Predictions of a model fitted to DFT for real and hypothetical materials

Within ML-HSE06 on a learned potential's paths, Al migration by the vacancy mechanism in BaYAlS4 in Cmcm (charge: 2, path: the easiest) is found to have a migration barrier E_m of 1.14 eV.
Within ML-HSE06 on a learned potential's paths, vacancy-mediated Sc self-diffusion in ScRhO₃ in Pbcm (ion charge: 3, path: the easiest) is found to have a migration barrier E_m of 1.79 eV.
Within ML-r²SCAN on a learned potential's paths, vacancy-mediated N self-diffusion in Ca₂NiN₂ in C2/m (path: the easiest) is found to have a migration barrier E_m of 1.58 eV.
Within ML-r²SCAN on a learned potential's paths, O migration by the vacancy mechanism in K2MnCl4·2H2O in I-42m (charge: -2, path: the easiest) is found to have a migration barrier E_m of 0.57 eV.
Vacancy-mediated Mn self-diffusion in Mn₂(TeO₃)Br₂ in Pccn (ion charge: 2, path: the easiest) was studied in ML-r²SCAN+rVV10 on a learned potential's paths, where its migration barrier E_m equals 0.95 eV.
Within ML-r²SCAN on a learned potential's paths, vacancy-mediated Al self-diffusion in ordered In₀.₅Al₀.₅N in P3m1 (ion charge: 3, path: the easiest) is found to have a migration barrier E_m of 2.62 eV.
Within ML-r²SCAN+rVV10 on a learned potential's paths, Tbᵢ migration in Tb₂Te₂S in R3̄m (ion charge: 3, path: the easiest) is found to have a migration barrier E_m of 1.67 eV.
Vacancy-mediated Cl self-diffusion in La₆Po₂Bi₃ClO₂₀ in P1̄ (ion charge: -1, path: the easiest) was studied in ML-HSE06 on a learned potential's paths, where its migration barrier E_m equals 2.10 eV.
Biᵢ migration in BWO in P2₁2₁2₁ (ion charge: 3, path: the easiest) was studied in ML-r²SCAN on a learned potential's paths, where its migration barrier E_m equals 0.60 eV.
Within ML-r²SCAN on a learned potential's paths, Ti migration by the vacancy mechanism in Ti5Mo2 in R-3m (path: the easiest) is found to have a migration barrier E_m of 0.41 eV.
Within ML-r²SCAN+rVV10 on a learned potential's paths, Pbᵢ migration in lead(II) selenide in Fm3̄m (ion charge: 2, path: the easiest) is found to have a migration barrier E_m of 0.72 eV.
Vacancy-mediated O self-diffusion in YMo₃O₆ in P1̄ (path: the easiest) was studied in ML-r²SCAN on a learned potential's paths, where its migration barrier E_m equals 1.16 eV.
Within ML-r²SCAN+rVV10 on a learned potential's paths, Oᵢ migration in SnGeO in Cmcm (path: the easiest) is found to have a migration barrier E_m of 0.62 eV.
Vacancy-mediated O self-diffusion in hafnia in Pbca (ion charge: -2, path: the easiest) was studied in ML-HSE06 on a learned potential's paths, where its migration barrier E_m equals 0.67 eV.
Vacancy-mediated O self-diffusion in C₆H₁₄N₄O₆ in P2₁/c (ion charge: -2, path: the easiest) was studied in ML-r²SCAN on a learned potential's paths, where its migration barrier E_m equals 0.92 eV.
Vacancy-mediated Sc self-diffusion in scandium vanadate in I4₁/amd (ion charge: 3, path: the easiest) was studied in ML-r²SCAN on a learned potential's paths, where its migration barrier E_m equals 2.08 eV.
Zn migration by the vacancy mechanism in Zn4InGaO7 in P63/mmc (charge: 2, path: the easiest) was studied in ML-r²SCAN on a learned potential's paths, where its migration barrier E_m equals 1.20 eV.
Vacancy-mediated O self-diffusion in titanium niobium oxide in P1 (ion charge: -2, path: the easiest) was studied in ML-r²SCAN on a learned potential's paths, where its migration barrier E_m equals 0.91 eV.
Zr migration by the vacancy mechanism in ZrV2O5 in Pmc21 (charge: 2, path: the easiest) was studied in ML-r²SCAN+U on a learned potential's paths, where its migration barrier E_m equals 2.46 eV.
N migration by the vacancy mechanism in Li3AcN2 in Ia-3 (charge: -3, path: the easiest) was studied in ML-r²SCAN on a learned potential's paths, where its migration barrier E_m equals 1.31 eV.
Siᵢ migration in TaSi in Cmcm (path: the easiest) was studied in ML-r²SCAN on a learned potential's paths, where its migration barrier E_m equals 0.78 eV.
Vacancy-mediated Ba self-diffusion in Ba₂YV₅Co₆O₂₂ in P4/mmm (ion charge: 2, path: the easiest) was studied in ML-r²SCAN+U on a learned potential's paths, where its migration barrier E_m equals 3.01 eV.
Within ML-r²SCAN+rVV10 on a learned potential's paths, Csᵢ migration in Cs₂TlIn₂ in I4/mmm (path: the easiest) is found to have a migration barrier E_m of 0.16 eV.
Within ML-r²SCAN+rVV10 on a learned potential's paths, Agᵢ migration in AgMg₂InSe₄ in I4̄2m (ion charge: 1, path: the easiest) is found to have a migration barrier E_m of 0.23 eV.